Approximate values from a learned model for materials that may not exist (not calculations):

NbSe₂/1L-PtSe₂ contact by ML-r2SCAN+rVV10 -> unrelaxed interfacial cleavage energy 0.31 J m-2
Ga(010)/1L-arsenene contact by ML-r2SCAN+rVV10 -> unrelaxed interfacial cleavage energy 0.92 J m-2
TaN(110)/1L-ZrSe₂ contact by ML-r2SCAN+rVV10 -> unrelaxed interfacial cleavage energy 1.82 J m-2
AuIn₂(111)/1L-SnO contact by ML-r2SCAN+rVV10 -> unrelaxed interfacial cleavage energy 0.44 J m-2
monolayer WS2 on Ru(11-20) by ML-r2SCAN+rVV10 -> unrelaxed interfacial cleavage energy 1.78 J m-2
RuO₂(110)/1L-BiOCl contact by ML-r2SCAN+rVV10 -> unrelaxed interfacial cleavage energy 0.43 J m-2
TiN(100)/1L-WSSe (S side down) contact by ML-r2SCAN+rVV10 -> unrelaxed interfacial cleavage energy 0.69 J m-2
Pb(111)/1L-PbI₂ contact by ML-r2SCAN+rVV10 -> unrelaxed interfacial cleavage energy 0.25 J m-2
Pd(111)/1L-MoSe₂ contact by ML-r2SCAN+rVV10 -> unrelaxed interfacial cleavage energy 1.32 J m-2
HfN(100)/1L-SnO contact by ML-r2SCAN+rVV10 -> unrelaxed interfacial cleavage energy 1.18 J m-2
monolayer PtTe2 on Pb(110) by ML-r2SCAN+rVV10 -> unrelaxed interfacial cleavage energy 0.55 J m-2
Ru(101̄1)/1L-HfSe₂ contact by ML-r2SCAN+rVV10 -> unrelaxed interfacial cleavage energy 1.45 J m-2
Tl(0001)/1L-WSSe (S side down) contact by ML-r2SCAN+rVV10 -> unrelaxed interfacial cleavage energy 0.45 J m-2
Mg(0001)/1L-α-In₂Se₃ (tetrahedral In down) contact by ML-r2SCAN+rVV10 -> unrelaxed interfacial cleavage energy 1.00 J m-2
monolayer InSe on Ru(0001) by ML-r2SCAN+rVV10 -> unrelaxed interfacial cleavage energy 1.46 J m-2
Pt(110)/1L-PdS₂ contact by ML-r2SCAN+rVV10 -> unrelaxed interfacial cleavage energy 1.81 J m-2
ZrC(100)/1L-α-In₂Se₃ (octahedral In down) contact by ML-r2SCAN+rVV10 -> unrelaxed interfacial cleavage energy 0.70 J m-2
monolayer PbI2 on TiN(110) by ML-r2SCAN+rVV10 -> unrelaxed interfacial cleavage energy 1.61 J m-2
monolayer HfS2 on Ru(11-20) by ML-r2SCAN+rVV10 -> unrelaxed interfacial cleavage energy 2.78 J m-2
monolayer α-In2Se3 (octahedral In down) on Ni(100) by ML-r2SCAN+rVV10 -> unrelaxed interfacial cleavage energy 4.27 J m-2
monolayer PdS2 on Zn(0001) by ML-r2SCAN+rVV10 -> unrelaxed interfacial cleavage energy 0.48 J m-2
ZrTe₂/1L-MoSe₂ contact by ML-r2SCAN+rVV10 -> unrelaxed interfacial cleavage energy 0.27 J m-2
Hf(0001)/1L-MoSe₂ contact by ML-r2SCAN+rVV10 -> unrelaxed interfacial cleavage energy 2.11 J m-2
Au(111)/1L-ZrSe₂ contact by ML-r2SCAN+rVV10 -> unrelaxed interfacial cleavage energy 0.65 J m-2
Ni(111)/1L-MoS₂ contact by ML-r2SCAN+rVV10 -> unrelaxed interfacial cleavage energy 1.46 J m-2
monolayer antimonene on Ni(100) by ML-r2SCAN+rVV10 -> unrelaxed interfacial cleavage energy 1.97 J m-2
PtTe/1L-MoSSe (Se side down) contact by ML-r2SCAN+rVV10 -> unrelaxed interfacial cleavage energy 0.34 J m-2
Tl(0001)/1L-phosphorene contact by ML-r2SCAN+rVV10 -> unrelaxed interfacial cleavage energy 0.54 J m-2
Os(0001)/1L-GeS contact by ML-r2SCAN+rVV10 -> unrelaxed interfacial cleavage energy 2.40 J m-2
RuAl(110)/1L-BiOI contact by ML-r2SCAN+rVV10 -> unrelaxed interfacial cleavage energy 0.70 J m-2
Pb(100)/1L-GaS contact by ML-r2SCAN+rVV10 -> unrelaxed interfacial cleavage energy 0.25 J m-2
monolayer PtTe2 on 1T-TaSe2 by ML-r2SCAN+rVV10 -> unrelaxed interfacial cleavage energy 0.31 J m-2